Estimates, from a fitted model

Columns: ML-estimated elastic constant c11 [GPa]; ML-estimated formation enthalpy [eV per atom]; ML-estimated bulk modulus B [GPa]; ML-estimated thermal conductivity [W/(m K)]; ML-estimated thermal expansion coefficient [10⁻⁶/K]
InAuF6 42.3, -1.8, 22.7, 2.02, 23.8
B4InAs5 203, -0.01, 116, 60, 5.1
Tb2 Te7 Ti2 83, -1.1, 40.0, 1.50, 15.5
Er1 Lu1 84, -0.11, 46.3, 12.6, 10.5
K5Cu2F9 62, -2.6, 36.8, 1.99, 24.1
Dy2Zr2O7 pyrochlore 312, -3.8, 169, 1.92, 8.7
Al2 Cu3 O12 Si3 293, -2.6, 165, 5.3, 5.7
As1 P1 V3 271, -0.71, 160, 9.0, 10.2
Gd0.06Nd0.94 55, -0.05, 33.1, 8.4, 12.9
Ti2Al0.03Cu0.97N 320, -1.0, 177, 17.2, 9.4
Pd0.2Rh0.8 373, 0.02, 250, 113, 9.0
Ba2 Cu1 H6 63, -0.39, 33.4, 8.2, 18.5
Cs0.9Li0.1I 25.0, -1.8, 12.6, 0.62, 50.0
Fe2.925Ca0.0243Sr0.0567Mg0.069Al1.9Si3O12 303, -2.8, 178, 4.31, 5.4
F5 Sb1 34.5, -2.3, 14.2, 2.57, 26.0
CsNa4TmS4 56, -1.6, 32.7, 1.19, 25.2
Ti0.7V0.3 143, 0.00, 113, 13.6, 9.1
Fe0.2Mn0.8 161, -0.04, 124, 9.7, 17.2
Br27 Cr4 Ni3 Rb9 28.2, -1.4, 17.3, 0.60, 31.6
Al1 As4 In3 90, -0.37, 63, 7.1, 5.4
Ta0.06Fe0.94 226, 0.00, 163, 23.7, 10.8
Sr3CoBi2Sb2O12 165, -2.1, 115, 1.34, 11.8
As3 Pr1 116, -0.8, 65, 3.40, 12.6
Ag1 Cl6 Cs2 La1 44.8, -2.2, 24.2, 0.418, 24.2
Mg1 Nb2 Ni3 O9 272, -2.3, 173, 3.21, 9.6
Al0.2In0.8Ga4As5 108, -0.39, 71, 7.5, 6.4
Si0.98Sb0.02 148, -0.03, 91, 44.0, 2.8
F0.05H1.95 2.11, -0.01, 1.17, 3.35, 43.7
Ba1 F3 K1 77, -3.7, 40.1, 2.42, 24.6
Zn0.1Hg0.9Te (F-43m, cubic) 59, -0.19, 43.6, 1.01, 5.4
Au5 F31 Fe2 Nb2 40.5, -2.0, 18.8, 1.33, 20.9
Cd2 Sn1 67, -0.01, 45.9, 37.8, 21.5